Machine-learning estimates, not calculations

| Crystal | Theory | Remark | Work of separation [J/m²] |
|---|---|---|---|
| Pb (001) on top of PtSi (011) | ML-predicted r2SCAN+rVV10 | this method has passed no lab check, and failed one on pairs that react | 1.35 |
| Mo2C (101) (Pbcn)/Ag3Sn (001) (Pmmn) | ML-predicted r2SCAN+rVV10 | - | 2.62 |
| TaN (11-20) (P-62m)/Zr2Si (001) (I4/mcm) | ML-predicted r2SCAN+rVV10 | - | 4.52 |
| P4/mmm MnPt(001) on Cmc21 Bi2GeO5(100) | ML-predicted r2SCAN+rVV10 | this method failed a lab check: work of separation | 2.47 |
| R-3c LaCuO3(11-20) on P-43m Cu3NbS4(110) | ML-predicted r2SCAN+rVV10 | this method failed a lab check: work of separation | 1.38 |
| Bi2OS2 (001) (P4/nmm)/SrHfO3 (001) (Pnma) | ML-predicted r2SCAN+rVV10 | - | 0.6 |
| TiSi (110) (Pnma)/Ag (110) (Fm-3m) | ML-predicted r2SCAN+rVV10 | - | 2.06 |
| Pm-3m LuMg(100) on I4/mmm Sr2TiO4(001) | ML-predicted r2SCAN+rVV10 | this method failed a lab check: work of separation | 2.47 |
| SrTa2O6 (100) (Pnma)/SrTiO3 (100) (Pm-3m) | ML-predicted r2SCAN+rVV10 | - | 1.36 |
| Ni3Si (111) (Pm-3m)/WS2 (0001) (P6_3/mmc) | ML-predicted r2SCAN+rVV10 | this method failed a lab check: work of separation | 0.9 |
| P63/mmc TiSe(10-10) on Fm-3m YSb(100) | ML-predicted r2SCAN+rVV10 | - | 0.46 |
| PtSn (10-10) (P6_3/mmc)/BaWO4 (001) (I4_1/a) | ML-predicted r2SCAN+rVV10 | this method failed a lab check: work of separation | 0.46 |
| Cu (111) (Fm-3m)/SrAgP (0001) (P6_3/mmc) | ML-predicted r2SCAN+rVV10 | this method failed a lab check: work of separation | 1.71 |
| ScS (100) (Fm-3m)/AlAs (110) (F-43m) | ML-predicted r2SCAN+rVV10 | this method failed a lab check: work of separation | 0.56 |
| PbTiO3 (110) (Pm-3m)/Mg2Sn (110) (Fm-3m) | ML-predicted r2SCAN+rVV10 | - | 1.61 |
| BaMg2As2 (0001) (P-3m1)/AlP (111)B (F-43m) | ML-predicted r2SCAN+rVV10 | - | 0.69 |
| Cs (110) (Im-3m)/NbB2 (10-11) (P6/mmm) | ML-predicted r2SCAN+rVV10 | - | 0.91 |
| Sc3InN (110) (Pm-3m)/MgB2 (10-11) (P6/mmm) | ML-predicted r2SCAN+rVV10 | - | 2.02 |
| TmMg (100) (Pm-3m)/Al (100) (Fm-3m) | ML-predicted r2SCAN+rVV10 | - | 2.47 |
| Ti8C5 (01-12) (R-3m)/PbF2 (110) (Fm-3m) | ML-predicted r2SCAN+rVV10 | this method failed a lab check: work of separation | 1.49 |
| Rh(001) on TaB(101) (CrB structure) | ML-predicted r2SCAN+rVV10 | this method has passed no lab check, and failed one on pairs that react | 5.21 |
| SrTiO3 (100) (Pm-3m)/Cu3NbSe4 (100) (P-43m) | ML-predicted r2SCAN+rVV10 | - | 0.99 |
| Zn (0001) on top of anatase-structured TiO2 (001) | ML-predicted r2SCAN+rVV10 | this method failed a lab check: a work of adhesion's change between two substrates | 0.59 |
| Mo5Si3 (110) (I4/mcm)/TaGe2 (0001) (P6_222) | ML-predicted r2SCAN+rVV10 | - | 3.78 |